README: all listed values are machine-learned estimates of what the stated method would give and should not be cited as calculations or measurements. Some random noise has been added.

The relaxed work of separation obtained with ML-predicted DFT-r2SCAN for the interface between Ag (001) and Ti2N (101) (anti-rutile structure) containing F at a dose of 2.3e14 cm^-2 (remark: not checked against measurements) is 1.17 J m⁻².
The entry for In (101) bonded to HfSi (111) (FeB structure) with 1.0e15 B atoms per square centimetre in between (remark: this method has passed no lab check, and failed one on pairs that react) records the ML-predicted r2SCAN+rVV10 relaxed separation energy per unit area as 0.9 J m⁻².
Question: For Cr (110) bonded to LiCl (001) (rock salt structure) with N at a dose of 1.2e15 cm^-2 in between (remark: this method failed a lab check: a work of adhesion's change between two substrates), what is the relaxed interfacial work of separation in ML-predicted r2SCAN+rVV10? Answer: about 0.38 J m⁻².
ML-predicted DFT-r2SCAN | a film of Sn (100) on SiO2 (111) (α-cristobalite structure) with N at 0.42 monolayer coverage at the interface (remark: not checked against measurements) | film-substrate work of separation (including relaxation, with the impurity remaining on the surface where it is more stable) | 0.78 J m⁻²
Based on ML-predicted r2SCAN+rVV10, the relaxed separation work for Pd (111) deposited over a sheet density of 1.4e15 O atoms per cm² on TiN (110) (rock salt structure) (remark: this method has passed no lab check, and failed one on pairs that react) is estimated at 0.7 J m⁻².
With ML-predicted DFT-r2SCAN, the relaxed separation energy per unit area for Ag (111) deposited over 0.20 ML of Cl on SiO2 (001) (α-cristobalite structure) (remark: not checked against measurements) is 1.3 J m⁻².
